Predictions of a model fitted to DFT for materials that may not exist (not calculations):

We ran ML-r2SCAN+rVV10 on triclinic C₁₆H₁₀CdI₂N₁₀S₂ (P-1, triclinic) and found that its effective mass of a hole (m*h) is 6.3 mₑ.